According to ML-r²SCAN, an amorphous SiO₂/HfO₂ stack with an oxide layer whose cations are 50% gadolinium and 50% lanthanum at a combined areal density of 3.6×10¹⁴ cm⁻² (remark: a learned potential made the glass; this method failed a lab check; the HfO2 is largely crystalline) has a Vth shift of -0.561 V.